Values estimated by a neural network for possibly hypothetical materials (not calculations).

Calculations on trigonal Ag₂CaRhSi₂ (space group P3̄m1) with ML-r2SCAN yield a modulus of rigidity of 36.6 GPa.
Calculations on monoclinic Ni₃VHf₄As₄ (space group Pm) with ML-r2SCAN yield a modulus of rigidity of 84 GPa.
Calculations on monoclinic Ca₅Si (space group C2/m) with ML-r2SCAN yield a modulus of rigidity of 14.6 GPa.
With ML-r2SCAN, we obtain for K3Ca6HfRe3W3O29 (space group I-4) a modulus of rigidity of 31.0 GPa.
Calculations on monoclinic Ni₆Ga₃Zn₃Ta (space group Pc) with ML-PBEsol yield a modulus of rigidity of 60 GPa.
With ML-r2SCAN, we obtain for tetragonal SnPdGe (space group I4mm) a modulus of rigidity of 20.9 GPa.
With ML-r2SCAN, we obtain for tetragonal BiSn₃Zn₄Sr₂ (space group P4̄m2) a modulus of rigidity of 19.8 GPa.
With ML-r2SCAN, we obtain for Sc12Co6GeRh2 (space group R-3m) a modulus of rigidity of 46.4 GPa.
With ML-r2SCAN, we obtain for KPb2IO6 (space group P21/c) a modulus of rigidity of 22.5 GPa.
Calculations on cubic La₄Ge₃ (space group I4̄3d) with ML-r2SCAN yield a modulus of rigidity of 30.1 GPa.
Calculations on monoclinic BiLa₄PS₂ (space group P2/m) with ML-r²SCAN+rVV10 yield a modulus of rigidity of 41.2 GPa.
Calculations on tetragonal LiK₈Te (space group P4/nmm) with ML-r2SCAN yield a modulus of rigidity of 3.60 GPa.